Estimated by a model fitted to DFT

{"formula": "diamond cubic Si", "sg": "Fd-3m", "case": "Sb at a Si site paired with a Sr_Si substitution", "xc": "ML-HSE06", "remark": "shallow levels aren't counted", "transition level above valence band (0/-1) [eV]": 0.7}
{"formula": "hafnon (HfSiO4)", "case": "aluminum in place of one silicon atom next to a Ga_Si substitution", "xc": "estimated HSE06", "remark": "shallow levels aren't counted", "thermodynamic charge transition level (0/-1) from the valence band [eV]": 0.93}
{"formula": "cuprite Cu2O", "case": "In at a site normally held by Cu directly beside the Sn_Cu substitutional defect", "xc": "ML-estimated HSE06", "defect-pair binding energy for In_Cu(0) + Sn_Cu(0) → In_Cu–Sn_Cu(0) [eV]": 0.16}
{"formula": "wurtzite ZnO", "sg": "P63mc", "case": "zinc vacancy beside carbon at an oxygen site", "xc": "surrogate HSE06", "remark": "shallow levels aren't counted", "CBM-referenced depth of ε(+2/0) [eV]": 0.97}
{"formula": "In2O3", "case": "C substituting O and migrating via a O vacancy carrying total charge 0, bixbyite", "xc": "ML-estimated HSE06", "activation energy for migration [eV]": 1.96}
{"formula": "α-quartz SiO2", "case": "interstitial carbon beside a vacancy on the silicon site", "xc": "ML-HSE06", "remark": "shallow levels aren't counted", "ε(+1/0) above the valence band maximum [eV]": 3.17}
{"formula": "zinc-blende InP", "case": "La_In substitutional defect next to a single P vacancy", "xc": "ML-predicted HSE06", "fixed-charge binding energy (q = -1) [eV]": 0.51}
{"formula": "monoclinic ZrO2", "sg": "P21/c", "case": "complex of a selenium atom occupying an oxygen site and a W_Zr substitution", "xc": "ML-HSE06", "remark": "shallow levels aren't counted", "ε(0/-1) above the valence band maximum [eV]": 4.57}
{"formula": "bulk 2H-WS2", "case": "one H atom in an interstitial position with Li substituting for W as its nearest neighbour", "xc": "ML-predicted HSE06", "binding energy (Fermi level at the valence band's top) [eV]": 1.43}
{"formula": "monoclinic HfO2", "case": "vacant Hf site beside Lu substituting for Hf", "xc": "ML-predicted HSE06", "remark": "shallow levels aren't counted", "transition level above valence band (-1/-3) [eV]": 2.18}
{"formula": "alpha-quartz GeO2", "case": "Ti_Ge substitutional defect immediately neighbouring the Ge monovacancy", "xc": "ML-estimated HSE06", "remark": "shallow levels aren't counted", "energy of the -1/-2 transition below the conduction band bottom [eV]": 1.6}
{"formula": "rock-salt MgO", "case": "As on Mg's site next to Li on Mg's site", "xc": "ML-estimated HSE06", "binding energy (positive if they attract) (As_Mg(+2) + Li_Mg(-1) → As_Mg–Li_Mg(+1)) [eV]": 1.04}
{"formula": "Ge-I", "case": "Sn atom occupying a Ge site paired with an extra, interstitial F atom", "xc": "ML-estimated HSE06", "pair binding energy (Sn_Ge(0) + F_i(-1) → Sn_Ge–F_i(-1)) [eV]": -0.01}
{"formula": "InGaZnO₄", "sg": "P2/m", "case": "complex of an oxygen monovacancy and interstitial vanadium, ordered alloy phase", "xc": "ML-hybrid DFT (HSE06)", "binding energy (neutral defects, positive = bound) [eV]": 0.85}
{"formula": "α-GaN", "case": "complex of a phosphorus atom occupying a gallium site and an extra, interstitial gallium atom", "xc": "ML-estimated HSE06", "pair binding energy for a Fermi level at mid-gap [eV]": -0.54}
{"formula": "SnO", "sg": "P4/nmm", "case": "migration of interstitial Ta, tetragonal, charge +3", "xc": "surrogate r2SCAN", "long-range migration barrier [eV]": 1.29}
{"formula": "α-Al2O3", "case": "vacancy left by a missing Al atom immediately neighbouring the B-on-Al substitution", "xc": "ML-HSE06", "remark": "shallow levels aren't counted", "position of the +3/+2 level above the VBM [eV]": 0.17}
{"formula": "3C-SiC", "case": "N on Si moving with a neighbouring V_Si carrying total charge 0", "xc": "ML-HSE06", "kinetic barrier to long-range diffusion [eV]": 6.72}
{"formula": "zircon-type ZrSiO4", "case": "B at a site normally held by Si and the Zn-on-Zr substitution side by side", "xc": "surrogate HSE06", "binding energy (positive if they attract) (Fermi level at mid-gap) [eV]": -0.6}
{"formula": "wurtzite AlN", "case": "Ga_Al substitution next to an extra, interstitial Mn atom", "xc": "estimated HSE06", "Fermi-level-dependent binding energy at mid-gap [eV]": 0.1}
{"formula": "zinc-blende GaP", "sg": "F-43m", "case": "In on Ga's site next to a vacancy of Ga", "xc": "ML-estimated HSE06", "E_B (neutral) [eV]": 0.15}
{"formula": "bixbyite Sc2O3", "case": "+1 state of O-site Cl with an adjacent O vacancy", "xc": "ML-predicted r2SCAN", "migration enthalpy [eV]": 3.02}
{"formula": "tetragonal SrTiO3", "sg": "I4/mcm", "case": "As occupying one O site immediately neighbouring a single H interstitial", "xc": "ML-estimated HSE06", "pair binding energy at total charge +4 [eV]": 0.13}
{"formula": "GaAs", "sg": "F-43m", "case": "0 state of Al(i), zinc-blende", "xc": "ML-predicted r2SCAN", "long-range migration barrier [eV]": 1.31}